Task: estimate the ML-r2SCAN result for K2 Mg2 Pd1 Sn1 Zr2 (Pmmm).
Answer: estimated E_gap 0.00 eV

Task: estimate the ML-r2SCAN result for Ac1 O6 Sc1 Te1 (P312).
Answer: static dielectric constant κ 13.4

Q: What does ML-r2SCAN give for CoAuSi (Pnma)?
A: The G-modulus is 55 GPa.

Q: What does ML-r²SCAN+rVV10 give for amorphous Bi35Te65 (remark: a learned potential made the glass)?
A: The ΔE_f is -0.10 eV atom⁻¹.

Task: estimate the ML-r²SCAN+rVV10 result for Mo1 O2 S1 Se1 W1 (Pc) (at T = 300 K).
Answer: phonon thermal conductivity of the isotopically pure crystal 49 W/m·K

Q: What does ML-r²SCAN with HSE06 band edges give for a sulfur substitutional on arsenic (S_As) in As2 O7 Sn1 (C2/c) (under the most favorable growth conditions for the defect) (remark: further charges may be stable)?
A: The energy of defect formation with the Fermi level at the gap centre is -0.25 eV.

Q: What does ML-r²SCAN+D3 give for melt-quenched amorphous Mn₀.₂Si₀.₀₈As₀.₂₁Te₀.₄₄Se₀.₀₇ (remark: a learned potential made the glass)?
A: The formation energy E_f is -0.17 eV atom⁻¹.

Q: What does ML-r²SCAN+rVV10 give for melt-quenched amorphous Ga₀.₇₃Si₀.₂₇O₁.₆₄ (remark: a learned potential made the glass)?
A: The mass per unit volume is 4.23 g/cc.